Approximate values: calculated results with some random noise added.

The table lists the approximate r2SCAN+rVV10 with HSE06 band edges valence band offset of Li2Te with respect to HfGeO4 for Fm-3m Li2Te(110) on I41/a HfGeO4(112) as 2.24 eV.
For the Pm-3m Ti3AlC(110)/Pnma CaSnO3(010) contact (remark: this method failed a lab check: a barrier's change between two metals on one substrate), we find the approximate r2SCAN+rVV10 with HSE06 band edges p-type barrier height to be 3.16 eV.
For a pair made of a calcium atom occupying a gallium lattice site and a tin atom occupying a gallium lattice site (Ca_Ga–Sn_Ga) in beta-gallia (C2/m, #12), approximate HSE06 hybrid DFT gives the complex binding energy (neutral pair from neutral constituents, positive = bound) as about 4.0 eV.
System: a pair made of a strontium atom occupying a hafnium lattice site and a zirconium atom occupying a hafnium lattice site (Sr_Hf–Zr_Hf) in ferroelectric orthorhombic hafnium dioxide (remark: the host may rearrange around Sr_Hf–Zr_Hf(+1)); functional: approximate HSE06 hybrid DFT; (+/0) CTL above the VBM: 1.1 eV.
Q: What is the approximate r2SCAN+rVV10 with HSE06 band edges conduction band offset of BiOCl with respect to PbI2 for the 2D heterostructure BiOCl/PbI2? A: about -0.47 eV.
